ML estimates for real and hypothetical materials (not simulated directly)

With ML-r2SCAN+rVV10 with HSE06 band edges, we obtain for the AlSb(111)B/hexagonal CdS(0001)B interface a valence band offset of AlSb with respect to CdS of 1.5 eV.
Calculations on the HgI$_{2}$(001)/Y$_{2}$O$_{3}$(110) interface with ML-r2SCAN+rVV10 with HSE06 band edges yield a valence band offset of HgI$_{2}$ with respect to Y$_{2}$O$_{3}$ of 0.2 eV.
With ML-r2SCAN+rVV10 with HSE06 band edges, we obtain for the BaHfN$_{2}$(001)/SnO(001) interface a valence band offset of BaHfN$_{2}$ with respect to SnO of 0.1 eV.
With ML-r2SCAN+rVV10 with HSE06 band edges, we obtain for Fm-3m NaCl(100) on Pmc21 InGaN2(100) [wurtzite (11-20)], fit 3 a valence band offset of NaCl with respect to InGaN$_{2}$ of -3.1 eV.
With ML-r2SCAN+rVV10 with HSE06 band edges, we obtain for the AgCl(100)/SrIn$_{2}$O$_{4}$(001) interface, fit 3 a valence band offset of AgCl with respect to SrIn$_{2}$O$_{4}$ of 0.9 eV.
Calculations on the CaZn$_{2}$P$_{2}$(0001)/CdTe(111)B interface with ML-r2SCAN+rVV10 with HSE06 band edges yield a valence band offset of CaZn$_{2}$P$_{2}$ with respect to CdTe of 0.5 eV.
With ML-r2SCAN+rVV10 with HSE06 band edges, we obtain for the CuBr(100)/AlN(0001)A interface a valence band offset of CuBr with respect to AlN of 2.1 eV.
Calculations on the HfGeTe$_{4}$(010)/Ba$_{2}$NF(10$\bar{1}$4) interface with ML-r2SCAN+rVV10 with HSE06 band edges yield a valence band offset of HfGeTe$_{4}$ with respect to Ba$_{2}$NF of 0.2 eV.
With ML-r2SCAN+rVV10 with HSE06 band edges, we obtain for the FeSe$_{2}$(010)/ZrS$_{2}$(0001) interface a valence band offset of FeSe$_{2}$ with respect to ZrS$_{2}$ of 0.8 eV.
With ML-r2SCAN+rVV10 with HSE06 band edges, we obtain for the FeSe$_{2}$(010)/Si$_{2}$N$_{2}$O(110) interface a valence band offset of FeSe$_{2}$ with respect to Si$_{2}$N$_{2}$O of 1.6 eV.
Calculations on the KH(100)/RbAu(110) interface with ML-r2SCAN+rVV10 with HSE06 band edges yield a valence band offset of KH with respect to RbAu of -2.1 eV.
Calculations on the ThCl$_{4}$(001)/ZnSe(110) interface with ML-r2SCAN+rVV10 with HSE06 band edges yield a valence band offset of ThCl$_{4}$ with respect to ZnSe of -2.2 eV.
Calculations on P63mc InN(0001)A on Pnma SrY2O4(001) with ML-r2SCAN+rVV10 with HSE06 band edges yield a valence band offset of InN with respect to SrY$_{2}$O$_{4}$ of 1.5 eV.
With ML-r2SCAN+rVV10 with HSE06 band edges, we obtain for the ZnIn$_{2}$Se$_{4}$(100)/hexagonal Si$_{3}$N$_{4}$(10$\bar{1}$0) interface a valence band offset of ZnIn$_{2}$Se$_{4}$ with respect to Si$_{3}$N$_{4}$ of 0.7 eV.
With ML-r2SCAN+rVV10 with HSE06 band edges, we obtain for C2/m Ga2O3(100) on P63/mmc MoSe2(0001) a valence band offset of Ga$_{2}$O$_{3}$ with respect to MoSe$_{2}$ of -2.6 eV.
With ML-r2SCAN+rVV10 with HSE06 band edges, we obtain for Fm-3m RbH(110) on I41/amd ZrSiO4(100) a valence band offset of RbH with respect to ZrSiO$_{4}$ of 2.3 eV.
Calculations on the SiB$_{3}$(010)/LiF(100) interface with ML-r2SCAN+rVV10 with HSE06 band edges yield a valence band offset of SiB$_{3}$ with respect to LiF of 4.6 eV.
Calculations on F-43m GaP(110) on F-43m ErAuSn(110) with ML-r2SCAN+rVV10 with HSE06 band edges (remark: 4f levels left out) yield a valence band offset of GaP with respect to ErAuSn of -1.1 eV.
With ML-r2SCAN+rVV10 with HSE06 band edges, we obtain for the RbErO$_{2}$(0001)/tetragonal PbTiO$_{3}$(100) interface (remark: 4f levels left out) a valence band offset of RbErO$_{2}$ with respect to PbTiO$_{3}$ of 1.9 eV.
Calculations on the InSe(0001) (P$\bar{6}$m2)/BaSe(100) interface with ML-r2SCAN+rVV10 with HSE06 band edges yield a valence band offset of InSe with respect to BaSe of -0.6 eV.
Calculations on the trigonal Pr$_{2}$O$_{3}$(01$\bar{1}$1)/Te$_{2}$SO$_{7}$(110) interface with ML-r2SCAN+rVV10 with HSE06 band edges (remark: 4f levels left out) yield a valence band offset of Pr$_{2}$O$_{3}$ with respect to Te$_{2}$SO$_{7}$ of 0.7 eV.
Calculations on Pnma LaGaO3(001) on P-3m1 MgCl2(0001) with ML-r2SCAN+rVV10 with HSE06 band edges yield a valence band offset of LaGaO$_{3}$ with respect to MgCl$_{2}$ of 2.0 eV.
Calculations on BaSnF6(10-10) [R-3] on Cu3NbS4(110) [P-43m] with ML-r2SCAN+rVV10 with HSE06 band edges yield a valence band offset of BaSnF$_{6}$ with respect to Cu$_{3}$NbS$_{4}$ of -5.7 eV.
With ML-r2SCAN+rVV10 with HSE06 band edges, we obtain for GeTe(111) [Fm-3m] on Rb2PtCl6(111) [Fm-3m] a valence band offset of GeTe with respect to Rb$_{2}$PtCl$_{6}$ of 2.6 eV.
With ML-r2SCAN+rVV10 with HSE06 band edges, we obtain for the ZrS$_{3}$(001)/KTaO$_{3}$(100) interface, fit 2 a valence band offset of ZrS$_{3}$ with respect to KTaO$_{3}$ of -0.6 eV.
With ML-r2SCAN+rVV10 with HSE06 band edges, we obtain for the Gd$_{3}$NbO$_{7}$(111)/SiO$_{2}$(001) (P4$_{1}$2$_{1}$2) interface (remark: 4f levels left out) a valence band offset of Gd$_{3}$NbO$_{7}$ with respect to SiO$_{2}$ of 1.5 eV.
Calculations on R-3m NaHF2(01-12) on Pbcm TlF(100) with ML-r2SCAN+rVV10 with HSE06 band edges yield a valence band offset of NaHF$_{2}$ with respect to TlF of -4.0 eV.
With ML-r2SCAN+rVV10 with HSE06 band edges, we obtain for the InSe(0001) (P$\bar{6}$m2)/Ba$_{2}$OTe(001) interface a valence band offset of InSe with respect to Ba$_{2}$OTe of -0.8 eV.
Calculations on the PbBrF(001)/MgGeN$_{2}$(100) interface with ML-r2SCAN+rVV10 with HSE06 band edges yield a valence band offset of PbBrF with respect to MgGeN$_{2}$ of -0.6 eV.
With ML-r2SCAN+rVV10 with HSE06 band edges, we obtain for I4/mmm Ba3In2O6(001) on I41/a CaMoO4(001) a valence band offset of Ba$_{3}$In$_{2}$O$_{6}$ with respect to CaMoO$_{4}$ of 1.9 eV.
With ML-r2SCAN+rVV10 with HSE06 band edges, we obtain for the AlInAs$_{2}$(001) [zincblende (100)]/BaCu$_{2}$Se$_{2}$(100) interface a valence band offset of AlInAs$_{2}$ with respect to BaCu$_{2}$Se$_{2}$ of 0.0 eV.
With ML-r2SCAN+rVV10 with HSE06 band edges, we obtain for the TiO$_{2}$(100) (P4$_{2}$/mnm)/CuGaS$_{2}$(110) interface a valence band offset of TiO$_{2}$ with respect to CuGaS$_{2}$ of -2.3 eV.